Neural-network predictions (not calculations).

compound & symmetry & system & functional & surface energy [J m-2] \\
\hline
Na$_2$ZnSi (sodium zinc silicide) & P6$_3$/mmc & (11-22)-oriented surface & ML-r2SCAN & 0.53 \\